Machine-learning estimates, not calculations

Q: What does estimated r2SCAN give for interstitial Mn diffusion in monoclinic hafnium dioxide (P2_1/c) (net charge +4)?
A: The migration barrier is 2.64 eV.

Q: What does estimated r2SCAN give for interstitial Ni diffusion in rutile titania (P4_2/mnm) (singly positive)?
A: The migration barrier is 0.44 eV.

Task: estimate the estimated HSE06 result for interstitial vanadium diffusion in 4H-carborundum (P6_3mc) (singly positive).
Answer: migration barrier 3.18 eV

Task: estimate the ML-r2SCAN result for interstitial Cu diffusion in bulk 2H-tungsten(IV) selenide (P6_3/mmc) (singly positive).
Answer: migration barrier 0.66 eV

Q: What does estimated HSE06 give for interstitial As diffusion in rhombohedral lanthanum aluminum oxide (R-3c) (net charge +5)?
A: The migration barrier is 2.77 eV.

Q: What does ML-r2SCAN give for P migration by the vacancy mechanism in Ge (Fd-3m) (diamond-cubic, on Ge's site, paired with a vacancy of Ge, charge -1)?
A: The migration barrier is 1.56 eV.

Q: What does ML-predicted r2SCAN give for interstitial Cr diffusion in cuprite dicopper oxide (Pn-3m) (triply positive)?
A: The migration barrier is 0.83 eV.

Task: estimate the surrogate r2SCAN result for interstitial C diffusion in β-trisilicon tetranitride (P6_3/m) (net charge 0).
Answer: migration barrier 1.1 eV

Task: estimate the ML-r2SCAN result for interstitial Ta diffusion in tetragonal zirconium oxide (P4_2/nmc) (doubly positive).
Answer: migration barrier 2.37 eV

Task: estimate the surrogate r2SCAN result for H migration by the interstitial mechanism in LiTaO3 (R3c) (rhombohedral, charge -1).
Answer: migration barrier 0.71 eV

Q: What does ML-estimated r2SCAN give for vacancy-assisted diffusion of substitutional As on O sites in magnesia (triply positive)?
A: The migration barrier is 2.61 eV.